* (021) orthorhombic SrMgIn$_{2}$O$_{5}$ surface (space group #63): ML-r²SCAN ionization potential 5.26 eV
* HgSe (space group F-43m), (110) surface: ML-r²SCAN ionization potential 5.50 eV